Learned estimates of DFT results for possibly hypothetical materials (not first-principles results).

We ran ML-r²SCAN+rVV10 with HSE06 band edges on Fm-3m Al(110) on a Pbam Ca2SnO4(101) substrate (remark: this method failed a lab check) and found that its Schottky barrier to the conduction band is 0.54 eV. When rhombohedral yttrium hafnium nitride (Y5Hf3N8) (R-3m, rhombohedral) is calculated with ML-DFT-r2SCAN, the rigidity modulus is 157 GPa. We ran ML-DFT-r2SCAN on a (0001) slab of rhombohedral La-Ir compound La3Ir2 (R-3m, rhombohedral) and found that its work function Φ is 2.54 eV. We ran ML-DFT-HSE06 on a (150) slab of orthorhombic Bi2OS2 (Cmc21, orthorhombic) (from the bulk band edges) and found that its ionization potential is 5.33 eV. When the V-terminated aluminium diboride-type VB2(0001)–CuAu(101) interface is calculated with ML-r²SCAN+rVV10 (remark: this method failed a lab check), the work of separation is 4.06 J/m^2. When monoclinic ZrScBePO7 (C2, monoclinic) is calculated with ML-G0W0 with spin-orbit coupling, the predicted electronic band gap is 6.38 eV. When tetragonal Mg19PS18 (P42/nbc, tetragonal) is calculated with ML-r²SCANh, the ΔE_f is -1.65 eV per atom. When F-43m AlAs(110) covered by R-3c TeO3(01-12) is calculated with ML-r²SCAN+rVV10 (remark: this method failed a lab check), the work of separation is 3.47 J/m^2. When monoclinic cesium potassium nickel oxide (CsKNiO2) (P2/m, monoclinic) is calculated with ML-DFT-HSE06, the predicted electronic band gap is 3.64 eV. When amorphous Nb0.81La0.13Al0.06Ox is calculated with ML-r²SCAN with HSE06's shift (remark: a learned potential made the glass; this method failed a lab check), the predicted E_Tauc is 4.26 eV. We ran ML-DFT-r2SCAN on orthorhombic sodium lanthanum technetium nitride (Na2LaTcN4) (Pmn21, orthorhombic) and found that its m_h* is 3.9 m₀. When ZnSiAs2 (I-42d) is calculated with ML-DFT-r2SCAN, the high-frequency dielectric constant ε_∞ (r2SCAN) is 11.0. We ran ML-r²SCAN+rVV10 on amorphous Se0.52As0.25H0.23 (remark: a learned potential made the glass) and found that its Young's modulus is 17.0 GPa. When amorphous germanium lanthanum magnesium oxynitride (Ge0.71La0.23Mg0.06O1.174N0.434) is calculated with an ML model of a learned potential, the mass per unit volume is 4.64 g/cm³. We ran ML-r²SCAN with HSE06 band edges on RuB2 on top of Si(110) (remark: this method failed a lab check) and found that its Schottky barrier to the conduction band is 0.59 eV. When 1L antimonene contacted by Tl(0001) is calculated with ML-r²SCAN+rVV10 with HSE06 band edges (remark: this method failed a lab check), the Schottky barrier to the conduction band is 0.55 eV. We ran ML-r²SCAN with HSE06 band edges on MgGa2 on AlN(0001) (remark: this method failed a lab check) and found that its Schottky barrier to the conduction band is 2.58 eV. We ran an ML model of a dielectric-dependent hybrid with spin–orbit coupling on the CaSnO3/LaGaO3 interface, pseudomorphic on PrScO3(001) (remark: this method failed a lab check) and found that its valence band offset (CaSnO3 relative to LaGaO3) is -0.71 eV. We ran ML-DFT-r2SCAN on amorphous Co0.39Fe0.31B0.26Ta0.04 (remark: a learned potential made the glass) and found that its density (d) is 8.43 g/cm³. We ran ML-DFT-HSE06 on monoclinic C5H5AgO4 (P21, monoclinic) and found that its predicted electronic band gap is 4.49 eV. When a neutral vacancy on the sulfur sublattice in rhombohedral mercury manganese sulfide (HgMnS2) (R-3m, rhombohedral) (at the S-rich extreme) is calculated with ML-DFT-r2SCAN, the E_f is 1.32 eV. When Fd-3m MgAl2O4(111) covered by Fm-3m CaS(100) is calculated with ML-r²SCAN+rVV10 (remark: this method failed a lab check), the work of separation is 1.81 J/m^2. We ran ML-r²SCAN+rVV10 on the W-terminated CuAl2-type W2B(001)–Mo(110) interface (remark: this method failed a lab check) and found that its work of separation is 5.97 J/m^2. When the P213 OsSi(110)/P-3m1 BaMg2As2(10-11) heterojunction is calculated with ML-r²SCAN+rVV10 with HSE06 band edges, the valence band offset (OsSi relative to BaMg2As2) is 0.82 eV. We ran an ML model of the study of adsorption in HSE06+D4 (starting from r²SCAN's structures) on a (01-12) slab of trigonal barium cadmium niobium oxide (Ba2Cd2Nb2O9) (P-3c1, trigonal) and found that its ΔE_ads(OH) at the HSE06-D4 level is 1.53 eV. When a tin atom occupying an arsenic lattice site in orthorhombic sodium gold arsenide (Na2AuAs) (Cmcm, orthorhombic) is calculated with ML-r²SCAN+rVV10 with HSE06 band edges (remark: further charges may be stable), the acceptor level (0/1-) above E_v is 0.45 eV. When a phosphorus atom occupying a sulfur lattice site in trigonal Ca3SeS2 (P-3m1, trigonal) (in the growth environment that most promotes this defect) is calculated with ML-r²SCAN with HSE06 band edges (remark: further charges may be stable), the defect formation energy E^f for a mid-gap Fermi level is 0.61 eV. We ran ML-r²SCAN+rVV10 on Fd-3m Si(100) covered by P-3m1 SrZn2P2(10-11) (remark: this method failed a lab check) and found that its work of separation is 1.12 J/m^2. When amorphous B0.41Ge0.39Al0.2 is calculated with ML-DFT-r2SCAN (remark: a learned potential made the glass; the modulus is about 15% above a fully relaxed glass's), the Young's modulus is 117 GPa. We ran ML-DFT-r2SCAN on amorphous Ti66Si26Pd8 oxynitride with 5% N (remark: a learned potential made the glass) and found that its zero-frequency dielectric constant is 17.6. We ran ML-r²SCAN with HSE06's shift on amorphous Mo55Si45 oxide (remark: a learned potential made the glass; this method failed a lab check) and found that its predicted E_Tauc is 4.17 eV. When the Al2Mg2O5/InGaAs2 interface is calculated with ML-r²SCAN with hybrid band edges (remark: a learned potential made the glass; this method failed a lab check), the conduction band offset (Al2Mg2O5 relative to InGaAs2) is 2.71 eV.